Compound  Space group  Method  Result
La2ScRh4Si3  P-4m2, no. 115  ML-DFT-r2SCAN  plasma frequency 3.10 eV
La2PdGa3  Fmmm, no. 69  ML-DFT-r2SCAN  plasma frequency 2.92 eV
Co2IrC4  R-3m, no. 166  ML-DFT-r2SCAN  plasma frequency 4.62 eV
Sr4Au2Zn  Cm, no. 8  ML-DFT-r2SCAN  plasma frequency 2.38 eV
Ba5Pt2In  I4/mcm, no. 140  ML-DFT-r2SCAN  plasma frequency 1.77 eV
LaNiIrGa2  P4/nmm, no. 129  ML-DFT-r2SCAN  plasma frequency 3.84 eV
Y2Rh5Ge  Pbam  ML-DFT-r2SCAN  plasma frequency 3.06 eV
FeMnPt2  P4/mmm, no. 123  ML-DFT-r2SCAN  plasma frequency 4.17 eV
La5Ag4In  P4/mmm, no. 123  ML-DFT-r2SCAN  plasma frequency 3.68 eV
K3NaCa10S4  P-3m1, no. 164  ML-r²SCAN+rVV10  plasma frequency 2.40 eV
Ta5Si15Mo13  P-3m1  ML-DFT-r2SCAN  plasma frequency 2.87 eV
Na6Sc3Nb3C4  R-3m  ML-DFT-r2SCAN  plasma frequency 3.20 eV
Ru7Nb3O20  Cmmm, no. 65  ML-DFT-r2SCAN  plasma frequency 1.32 eV
Ta4MnGe  P4/mcc  ML-DFT-r2SCAN  plasma frequency 2.17 eV
Sc2SiNi12SnPd2  R3m, no. 160  ML-DFT-r2SCAN  plasma frequency 2.61 eV
Br2CdAlF6  P-42m, no. 111  ML-DFT-r2SCAN  plasma frequency 1.82 eV
GaPd3Au2  P-62m, no. 189  ML-DFT-r2SCAN  plasma frequency 5.37 eV
Hf8Si3N2  C2/m, no. 12  ML-DFT-r2SCAN  plasma frequency 2.53 eV
W2B3Si  Cmmm, no. 65  ML-DFT-r2SCAN  plasma frequency 5.11 eV
MgCu6In  Amm2  ML-DFT-r2SCAN  plasma frequency 7.57 eV
Pd4Zn5Al2  Immm, no. 71  ML-DFT-r2SCAN  plasma frequency 5.53 eV
Sr2Pd4CuSn3  C222, no. 21  ML-DFT-r2SCAN  plasma frequency 4.73 eV
Ta2V40Ga4Si9Ni3  P21/m  ML-DFT-r2SCAN  plasma frequency 1.75 eV
Sr11Ca3  P6/mmm, no. 191  ML-DFT-r2SCAN  plasma frequency 1.78 eV
Ca3PtMg3  C2/m, no. 12  ML-DFT-r2SCAN  plasma frequency 3.71 eV
Yb2Mn12P7  P-6, no. 174  ML-DFT-r2SCAN  plasma frequency 1.06 eV
Cr2CuNiMo4N2  P4/mmm  ML-DFT-r2SCAN  plasma frequency 3.34 eV
MgZnGe  P6_3/mmc, no. 194  ML-DFT-r2SCAN  plasma frequency 3.80 eV
Pd4InSb  Pnma  ML-r²SCAN, from the Fermi surface  average plasma frequency 4.14 eV
Mg3AuSn  Pmma, no. 51  ML-DFT-r2SCAN  plasma frequency 6.33 eV
LiSr2Ge2  P4/mbm, no. 127  ML-r²SCAN, from the Fermi surface  average plasma frequency 2.54 eV
ZrGe2O  Cmmm, no. 65  ML-DFT-r2SCAN  plasma frequency 4.93 eV